crystal & functional & remark & result \\
\hline
amorphous Ga26Si62S12 & ML-r2SCAN+D3 & a learned potential made the glass & predicted gap without tail states 1.72 eV \\
amorphous Al68Si32 oxynitride with 29% N & ML-HSE06 & a learned potential made the glass & predicted gap with tail states 4.28 eV \\
amorphous Si$_{31.2}$Y$_{5.9}$O$_{45.9}$N$_{17}$ & ML-r²SCAN & a learned potential made the glass & predicted gap with tail states 3.68 eV \\
amorphous Ti-Si-Y-O (cation ratio Ti:Si:Y = 57:29:14) & ML-r²SCAN & a learned potential made the glass & predicted gap with tail states 3.06 eV \\
amorphous Si$_{21.8}$Sc$_{14.9}$Y$_{3.6}$O$_{35.8}$N$_{23.8}$ & ML-r²SCAN & a learned potential made the glass & predicted gap with tail states 3.16 eV \\
amorphous Sb67Al33 oxide & ML-r²SCAN & a learned potential made the glass & predicted gap with tail states 2.62 eV \\
amorphous gallium-germanium-arsenic-selenium-sulfur (9 at.% Ga, 31 at.% Ge, 25 at.% As, 10 at.% Se and 25 at.% S) & ML-r2SCAN+D3 & a learned potential made the glass & predicted gap without tail states 1.48 eV \\
amorphous Sb74Pd16Sc10 oxide & ML-HSE06 & a learned potential made the glass & predicted gap with tail states 3.50 eV \\
amorphous arsenic-antimony-tellurium-selenium (11 at.% As, 16 at.% Sb, 12 at.% Te and 61 at.% Se) & ML-r2SCAN+D3 & a learned potential made the glass & predicted gap without tail states 1.19 eV \\
amorphous Ga$_{34.2}$Mg$_{8.5}$O$_{52.1}$N$_{5.2}$ & ML-HSE06 & a learned potential made the glass & predicted gap with tail states 3.68 eV \\
amorphous Si59Al31Ti10 oxynitride with 28% N & ML-HSE06 & a learned potential made the glass & predicted gap with tail states 3.32 eV \\
amorphous silicon-sulfur (58 at.% Si and 42 at.% S) & ML-HSE06 & a learned potential made the glass & predicted gap without tail states 2.46 eV \\
amorphous Ta-doped SiO$_2$ (13 cation % Ta) & ML-r²SCAN & a learned potential made the glass & predicted gap with tail states 4.53 eV \\
amorphous As86Sc14 oxynitride with 7% N & ML-r²SCAN & a learned potential made the glass & predicted gap with tail states 3.02 eV \\
amorphous Ga$_{24.1}$Y$_{13.5}$Ti$_{3.3}$O$_{52.1}$N$_{7.1}$ & ML-HSE06 & a learned potential made the glass & predicted gap with tail states 3.95 eV \\
amorphous Ge10S90 & ML-HSE06 & a learned potential made the glass & predicted gap without tail states 3.26 eV \\
amorphous Y-Al-Si-La-O (cation ratio Y:Al:Si:La = 66:20:10:4) & ML-HSE06 & a learned potential made the glass & predicted gap with tail states 5.17 eV \\
amorphous Si$_{17.7}$Al$_{9.4}$Sc$_{9.4}$Y$_{4.5}$O$_{36}$N$_{23}$ & ML-r²SCAN & a learned potential made the glass & predicted gap with tail states 3.18 eV \\
amorphous Si-Y-Al-O (cation ratio Si:Y:Al = 70:21:9) & ML-HSE06 & a learned potential made the glass & predicted gap with tail states 5.88 eV \\
amorphous gallium-germanium-tellurium (7 at.% Ga, 40 at.% Ge and 53 at.% Te) & ML-HSE06 & a learned potential made the glass & predicted gap without tail states 1.28 eV \\
SiTiON glass (28.5 at.% Si, 5.8 at.% Ti, 59.8 at.% O and 5.9 at.% N) & ML-r²SCAN & a learned potential made the glass & predicted gap with tail states 2.59 eV \\
amorphous Sc-Si-Ta-O (cation ratio Sc:Si:Ta = 47:40:13) & ML-HSE06 & a learned potential made the glass & predicted gap with tail states 5.32 eV \\
amorphous Si$_{28}$Ta$_{4.9}$Mg$_{4.9}$O$_{39.8}$N$_{22.4}$ & ML-HSE06 & a learned potential made the glass & predicted gap with tail states 3.60 eV \\
amorphous Si80Y15Ta5 oxynitride with 34% N & ML-HSE06 & a learned potential made the glass & predicted gap with tail states 4.13 eV \\
amorphous Sb91Ta9 oxynitride with 29% N & ML-HSE06 & a learned potential made the glass & predicted gap with tail states 2.66 eV \\
amorphous arsenic-antimony-selenium (31 at.% As, 21 at.% Sb and 48 at.% Se) & ML-r2SCAN+D3 & a learned potential made the glass & predicted gap without tail states 1.47 eV \\
amorphous arsenic-selenium-sulfur (39 at.% As, 54 at.% Se and 7 at.% S) & ML-HSE06 & a learned potential made the glass & predicted gap without tail states 2.24 eV \\
amorphous Sr-Al-Ta-O (cation ratio Sr:Al:Ta = 38:31:31) & ML-r²SCAN & a learned potential made the glass & predicted gap with tail states 4.12 eV \\
amorphous gallium-silicon-tellurium-selenium (14 at.% Ga, 9 at.% Si, 45 at.% Te and 32 at.% Se) & ML-HSE06 & a learned potential made the glass & predicted gap without tail states 1.56 eV \\
amorphous Si84Ta16 oxynitride with 30% N & ML-HSE06 & a learned potential made the glass & predicted gap with tail states 3.40 eV \\
amorphous germanium-arsenic-tellurium-selenium (36 at.% Ge, 19 at.% As, 10 at.% Te and 35 at.% Se) & ML-r2SCAN+D3 & a learned potential made the glass & predicted gap without tail states 1.29 eV \\
amorphous germanium-selenium-sulfur (15 at.% Ge, 20 at.% Se and 65 at.% S) & ML-r2SCAN+D3 & a learned potential made the glass & predicted gap without tail states 2.24 eV \\